Approximate values from a learned model for real and hypothetical materials (not calculations).

tetragonal Ta₂BSi₂ (P4/mbm); ML-r2SCAN; imaginary part of the interband dielectric function at 1.25 eV: 24.8
monoclinic MgSi₂W (P2/c); ML-r2SCAN; imaginary part of the interband dielectric function at 1.25 eV: 16.5
hexagonal yttrium selenide Y₂Se (P6₃/mmc); ML-r2SCAN; imaginary part of the interband dielectric function at 1.25 eV: 14.1
tetragonal Au-Mg-Bi compound Au₂MgBi (P4/mmm); ML-r2SCAN+rVV10; imaginary part of the interband dielectric function at 1.25 eV: 35.9
tetragonal Al-Pd-Cu compound Al₃Pd₁₂Cu (P4/mmm); ML-r2SCAN; imaginary part of the interband dielectric function at 1.25 eV: 27.1
hexagonal InTi₄AsN₂ (P6̄m2); ML-r2SCAN; imaginary part of the interband dielectric function at 1.25 eV: 29.8
tetragonal LaGeAsSe (P4₂/mmc); ML-r2SCAN+rVV10; imaginary part of the interband dielectric function at 1.25 eV: 10.4
tetragonal Fe-Co-Al compound Fe₄CoAl₅ (P4/m); ML-r2SCAN; imaginary part of the interband dielectric function at 1.25 eV: 29.3
MgIr4Ge6 (I-42m); ML-r2SCAN; imaginary part of the interband dielectric function at 1.25 eV: 10.6
tetragonal strontium gold platinum phosphide SrAuPtP (P4̄m2); ML-r2SCAN; imaginary part of the interband dielectric function at 1.25 eV: 12.7
tetragonal terbium zinc aluminum germanide TbZn₂AlGe (I4mm); ML-r2SCAN; imaginary part of the interband dielectric function at 1.25 eV: 31.3
monoclinic Ca-Ga-Sc compound CaGa₃Sc₉ (C2/m); ML-r2SCAN; imaginary part of the interband dielectric function at 1.25 eV: 29.0
Ba2Ni4InGe3 (P-4m2); ML-r2SCAN; imaginary part of the interband dielectric function at 1.25 eV: 21.4
tetragonal Sc-Zn-Ga compound Sc₄ZnGa₃ (P4/mmm); ML-r2SCAN; imaginary part of the interband dielectric function at 1.25 eV: 34.0
Y5AlGe5 (Cmcm); ML-r2SCAN; imaginary part of the interband dielectric function at 1.25 eV: 18.9
La4In3SiPd4Pt2 (P321); ML-r2SCAN; imaginary part of the interband dielectric function at 1.25 eV: 22.9